Compound & Symmetry & System & Theory & Remark & Result \\
\hline
Si$_{0.82}$B$_{0.11}$Ti$_{0.07}$O$_{x}$ glass & - & - & ML-r²SCAN+rVV10 & a learned potential made the glass & formation energy -2.95 eV/atom \\
Si6H15Cu6NS5 & Imm2 & - & ML-r²SCAN+rVV10 & - & conduction-band effective mass 0.78 m0 \\
BaRhHf$_{7}$O$_{16}$ & P1, No. 1 & - & ML-DFT (r2SCAN) & - & conduction-band effective mass 23.5 m0 \\
cubic cobalt chromite (100)/cubic copper(I) chloride (110) & - & - & ML-r²SCAN+rVV10 with HSE06 band edges & - & VBO (CoCr$_{2}$O$_{4}$ − CuCl) -0.94 eV \\
face-centered cubic Mg & - & dilute-limit P incorporation & ML-DFT (r2SCAN) & - & solution energy relative to the elemental solute -0.66 eV \\
La$_{2}$Zr$_{2}$O$_{7}$ & Cmc2$_{1}$, No. 36 & - & ML-DFT (r2SCAN) & - & electronic part of the relative permittivity (ε$_{el}$) 4.43 \\
Pt$_{2}$P & Pnnm, No. 58 & - & ML-DFT (r2SCAN) & - & direction-averaged coefficient of linear thermal expansion (CLTE) at 300 K 8.3 10⁻⁶/K \\
fcc Sc & - & dilute-limit Ta incorporation & ML-DFT (r2SCAN) & - & solution energy relative to the elemental solute 0.81 eV \\
B2 TiTc(100) on a cubic scandium oxide (110) substrate & - & - & ML-r²SCAN+rVV10 & this method failed a lab check & interfacial work of separation 2.04 J/m^2 \\
MnCoIr$_{2}$Rh$_{7}$S$_{5}$ & Cmm2, No. 35 & - & ML-DFT (r2SCAN) & - & plasma energy ħω_p 2.28 eV \\
Al$_{x}$Ga$_{1-x}$As (x = 0.3125)/In$_{0.5625}$Al$_{0.4375}$As$_{0.0625}$P$_{0.9375}$ heterojunction, pseudomorphic on Al$_{0.25}$Ga$_{0.75}$As(001) & - & - & ML-HSE06+SOC & this method failed a lab check & CBO (In$_{0.5625}$Al$_{0.4375}$As$_{0.0625}$P$_{0.9375}$ − Al$_{0.3125}$Ga$_{0.6875}$As) -0.02 eV \\
MnNb$_{3}$NiSbS$_{7}$ & P1, No. 1 & neutral missing Nb atom (v$_{Nb}$), Nb-rich regime & ML-DFT (r2SCAN) & - & formation energy E$_{f}$ 4.09 eV \\
ZrCo$_{4}$Zn & F$\bar{4}$3m, No. 216 & - & ML-DFT (r2SCAN) & - & electrical resistivity at 300 K 46.4 micro-ohm cm \\
Ba$_{5}$Pd$_{2}$O$_{9}$ & P4/n, No. 85 & - & ML-DFT (r2SCAN) & - & hole mass 6.2 m0 \\
Ba3SiO5 & P4/ncc & - & ML-DFT (r2SCAN) & - & electronic dielectric permittivity ε$_{el}$ (r2SCAN meta-GGA) 3.47 \\
CaTiNi(PO4)3 & Ama2 & - & ML-r²SCAN+U & - & bulk modulus 102 GPa \\
SrGaAlTe$_{4}$ & Cmme, No. 67 & T/K = 300 & ML-r²SCAN+rVV10 & - & κ$_{lat}$ without phonon-isotope scattering 1.60 W/m-K \\
Pnma YF3(010) on Fm-3m TiN(100) & - & - & ML-r²SCAN+rVV10 & this method failed a lab check & interfacial work of separation 0.72 J/m^2 \\
Rh5CuMn4 & P4/mmm & - & ML-DFT (r2SCAN) & - & formation energy -0.34 eV/atom \\
HfTaCN & P4/mmm & - & ML-DFT (r2SCAN) & - & estimated E$_{gap}$ 0.00 eV \\
Se$_{0.42}$Ga$_{0.23}$As$_{0.19}$Ge$_{0.16}$ glass & - & - & ML-DFT (r2SCAN) & a learned potential made the glass & static dielectric constant 14.4 \\
(11$\bar{2}$0)-oriented PbSiF$_{6}$ surface & R$\bar{3}$m, No. 166 & - & ML-r²SCAN+rVV10 & - & E$_{vac}$ − E$_{VBM}$ 9.44 eV \\
Ca-terminated calcium stannate (010)/gold(111) interface & - & - & ML-r²SCAN+rVV10 with HSE06 band edges & - & n-type Schottky barrier height 1.62 eV \\
NbIrS$_{4}$ & Pmn2$_{1}$, No. 31 & - & ML-r²SCAN+rVV10 & - & conduction-band effective mass 1.38 m0 \\
Ge & Fm-3m & dilute S solute & ML-DFT (r2SCAN) & - & solution energy relative to the elemental solute 0.34 eV \\
Ca$_{2}$BiSbO$_{6}$ & P2$_{1}$/c, No. 14 & - & ML-DFT (r2SCAN) & - & electronic part of the relative permittivity (ε$_{el}$) 4.63 \\
Pt(Hf) alloy at 750 K & - & - & ML-DFT (r2SCAN) & - & grain boundary segregation free energy -0.03 eV \\
Sb$_{0.36}$Ge$_{0.33}$As$_{0.18}$Te$_{0.13}$ glass & - & - & ML-r²SCAN+rVV10 & a learned potential made the glass & formation energy 0.12 eV/atom \\
InAsSe3 & C2/m & Br on Se's site & ML-hybrid DFT (HSE06) & further charges may be stable & donor level (+/0) above E$_{v}$ 0.81 eV \\
In$_{0.9375}$Al$_{0.0625}$As$_{0.9375}$Sb$_{0.0625}$/zinc telluride heterojunction, pseudomorphic on In$_{0.625}$Al$_{0.375}$As(001) & - & - & ML-HSE06+SOC & this method failed a lab check & VBO (In$_{0.9375}$Al$_{0.0625}$As$_{0.9375}$Sb$_{0.0625}$ − ZnTe) 0.12 eV \\
K$_{4}$Mn$_{3}$F$_{10}$ & I4/mmm, No. 139 & neutral missing F atom (v$_{F}$), F-rich regime & ML-r²SCAN+U & - & formation energy E$_{f}$ 5.95 eV \\
BaV4O9 & P4/n & (001) surface, from the bulk band edges & ML-hybrid DFT (HSE06) & - & E$_{vac}$ − E$_{VBM}$ 4.33 eV \\